Neither calculated nor measured, every value below is a machine-learned model's estimate of what the named method would find. Some random noise has been added.

Checked the estimated HSE06 hybrid DFT binding energy of the complex for neutral defects (positive means attraction) for substitutional bromine on the sulfur site next to a titanium interstitial defect (Br_S–Ti_i) in cubic ZnS and got 0.31 eV.
Estimated segregation energy per atom (most stable interface position minus a position inside the semiconductor) for tin on the Si sublattice at the Nb (bcc)/Si(110) interface (remark: an idealized interface) (estimated r2SCAN meta-GGA): -0.7 eV.
For the relaxed interfacial work of separation for the Ru(0001)/molybdite-type MoO3(100) stack with silicon at a coverage of 0.56 ML between the layers (remark: this method failed a lab check: a work of adhesion's change between two substrates), the estimated r²SCAN+rVV10 value is about 2.1 J/m².
What does estimated r²SCAN+rVV10 give for the interfacial work of separation of Pb(111) on X1 oxyorthosilicate-type La2SiO5(100) with a sheet density of 9.5e14 phosphorus atoms per cm² trapped beneath the film (remark: this method failed a lab check: a work of adhesion's change between two substrates)? 0.9 J/m².
Note that the estimated r2SCAN meta-GGA interface segregation energy (referenced to the dopant inside the semiconductor, negative if the best interface site attracts it) for a substitutional arsenic atom at the interface of Si(100) with an overlayer of YH2 (remark: an idealized interface) is -1.1 eV.
For the Sn(100)/SiC(11-20) (4H type) stack with oxygen impurities at 7.5e14 cm⁻² between the layers (remark: not checked against measurements), the estimated r2SCAN meta-GGA work of separation after relaxation is 2.72 J/m².
For the binding energy of the complex (neutral pair from neutral constituents, positive if bound) for the (Na_Si + Pt_i) complex in diamond cubic Si (Fd-3m), the estimated HSE06 hybrid DFT value is 3.3 eV.
Modelling Co(0001) on monoclinic tungsten trioxide-type WO3(001) with 6.5 boron atoms per square nanometre between them (remark: this method failed a lab check: a work of adhesion's change between two substrates) with estimated r²SCAN+rVV10, one finds that the interfacial work of separation (both surfaces relaxed, impurity retained by the one that binds it more strongly) is about 1.29 J/m².
Turning to the TiN(001)/TiSi2(111) (C49 type) interface after the addition of aluminum impurities at 5.8e14 cm⁻² (remark: this method has passed no lab check, and failed one on pairs that react), the estimated r²SCAN+rVV10 relaxed separation energy per unit area amounts to 1.8 J/m².
The estimated r2SCAN meta-GGA data give the interfacial segregation energy for a single titanium interstitial at the boundary between Ge(111) and a film of Gd5Si3 (remark: an idealized interface) as -3.5 eV.
According to estimated HSE06 hybrid DFT, the complex binding energy (sum of the two neutral formation energies minus that of the neutral pair) for the 1NN complex of one zinc atom in place of a host Te atom with a single chromium adatom in single-layer MoTe2 equals 0.5 eV.
Estimated HSE06 hybrid DFT predicts the complex binding energy (positive means attraction) for neutral defects for a Ti–Ta defect pair (Ti_i–Ta_Ge) in diamond-cubic Ge (No. 227) to be 1.9 eV.
If estimated HSE06 hybrid DFT is used for Mn on Ce's site next to Se on O's site in ceria (CeO2) (Fm-3m), the resulting E_bind (energy cost of separating the pair) for neutral defects is 2.7 eV.
